Machine-learning estimates, not calculations

compound  functional  remark  work of interfacial separation [J/m²]
cubic DyH2(110)/cubic V(110) interface  estimated r2SCAN+rVV10  -  2.4
cubic Co2FeSi(111)/cubic LaSn3(111) interface  estimated r2SCAN+rVV10  -  3
cubic PrB6(111)/hexagonal NbGe2(0001) interface  estimated r2SCAN+rVV10  -  2.3
Cmcm ScGe(010) on P-3m1 CaZn2P2(10-11)  estimated r2SCAN+rVV10  this method failed a lab check: work of separation  1.4
orthorhombic ZrGe2(001)/cubic MnSe(100) interface  estimated r2SCAN+rVV10  this method failed a lab check: work of separation  1.1
cubic LiF(100)/tetragonal FeF2(001) interface  estimated r2SCAN+rVV10  -  0.7
cubic NiSi2(111)/cubic PbTe(110) interface  estimated r2SCAN+rVV10  this method failed a lab check: work of separation  0.9
P3121 BaZnO2(10-10) on I41/amd HfSiO4(100)  estimated r2SCAN+rVV10  -  1.8
tetragonal TaO2(101)/tetragonal Ti3Ge(101) interface  estimated r2SCAN+rVV10  -  3.1
hexagonal Ti2InN(0001)/cubic Li3Sb(111) interface  estimated r2SCAN+rVV10  this method failed a lab check: work of separation  1.6
hexagonal TaB2(0001)/cubic Al(110) interface  estimated r2SCAN+rVV10  -  3.9
monoclinic Hf2Te(100)/cubic Fe(110) interface  estimated r2SCAN+rVV10  -  2.8
Pm-3m HfRu(100) on R-3m As(0001)  estimated r2SCAN+rVV10  -  2.7
Fd-3m HfW2(100) on I4/mmm WSi2(110)  estimated r2SCAN+rVV10  -  4.6
rhombohedral B13C2(01-12)/tetragonal TiAl3(112) interface  estimated r2SCAN+rVV10  -  4.3
rhombohedral LiRhO2(10-14)/orthorhombic CaZrO3(010) interface  estimated r2SCAN+rVV10  -  2.2
cubic CsAu(110)/hexagonal SrAs(10-10) interface  estimated r2SCAN+rVV10  -  0.7
orthorhombic Ag2SO4(011)/cubic PbS(110) interface  estimated r2SCAN+rVV10  -  1.1
tetragonal In(001)/tetragonal BPO4(100) interface  estimated r2SCAN+rVV10  this method failed a lab check: work of separation  0.3
hexagonal Ru(10-10)/orthorhombic Fe3Al2Si4(001) interface  estimated r2SCAN+rVV10  -  5.1
Fd-3m ZrW2(110) on Fm-3m LaMg3(110)  estimated r2SCAN+rVV10  -  3.3
hexagonal Mg(10-10)/hexagonal ZrNi3(10-10) interface  estimated r2SCAN+rVV10  -  3
orthorhombic Ga(111)/orthorhombic ThSe2(101) interface  estimated r2SCAN+rVV10  this method failed a lab check: work of separation  0.7
orthorhombic Y3Ge4(001)/tetragonal CaMoO4(001) interface  estimated r2SCAN+rVV10  this method failed a lab check: work of separation  1.2
hexagonal ThNi2(10-10)/orthorhombic NbB(111) interface  estimated r2SCAN+rVV10  -  5
Fm-3m Mg2Si(110) on Cmcm La3TaO7(001)  estimated r2SCAN+rVV10  -  1.1
TaN(10-10) [P-6m2]/monoclinic Nb2O5(100) interface  estimated r2SCAN+rVV10  this method failed a lab check: work of separation  1.3
P42/mnm MgSb2O6(100) on I4/mmm Ca4P2O(001)  estimated r2SCAN+rVV10  -  1.4
trigonal Ta2N(10-10)/hexagonal Ti3Se4(10-10) interface  estimated r2SCAN+rVV10  -  2
Fm-3m VH2(111) on Fd-3m C(111)  estimated r2SCAN+rVV10  this method failed a lab check: work of separation  4.1
cubic PdSb2(110)/tetragonal YSi2(101) interface  estimated r2SCAN+rVV10  -  1.9
Pm-3m Ba3SnO(110) on P-4m2 InGaSb2(100) [zincblende (110)]  estimated r2SCAN+rVV10  this method failed a lab check: work of separation  1.1